# Learned estimates of DFT results for real and hypothetical materials (not simulated directly)

With ML-r2SCAN+rVV10, we obtain for C$_{22}$H$_{24}$Er$_{2}$O$_{16}$ in P$\bar{1}$ an effective mass of a hole (m*$_{h}$) of 11.7 mₑ.

Calculations on RbTiF4 in Pbcn with ML-r2SCAN+U yield an effective mass of a hole (m*$_{h}$) of 29.2 mₑ.

Calculations on AsN$_{2}$F$_{4}$ in Ima2 with ML-r2SCAN+U+rVV10 yield an effective mass of a hole (m*$_{h}$) of 10.7 mₑ.

Calculations on K$_{2}$NRbS$_{2}$O$_{7}$ in P2$_{1}$/c with ML-r²SCAN yield an effective mass of a hole (m*$_{h}$) of 29.4 mₑ.